Estimates, from a fitted model

For each compound: ML-estimated lattice constant a [ångströms]; ML-estimated Debye temperature θ_D [K]; ML-estimated formation enthalpy [eV per atom]; ML-estimated average volume per atom [Å^3]
Dy3Co5O12 (Ia-3d): 11.63 510 -2.36 10.81
Mg0.99Ag0.01 (P6_3/mmc): 3.645 390 -0.02 23.3
Mn3Ir0.88Co0.12Si (P2_13): 6.93 440 -0.32 13.09
Ru4C6O3 (P6_3/mmc): 5.621 300 -0.15 14.15
BaCo2As1.94P0.06 (I4/mmm): 3.954 300 -0.65 19.76
HfIn0.05Sn0.95 (P2_13): 6.295 250 -0.47 21.9
Cs0.15Rb0.85DyS2 (R-3m): 4.094 260 -2.13 27.6
Ca6MnC5 (P6_3/mcm): 8.07 370 -0.25 19.19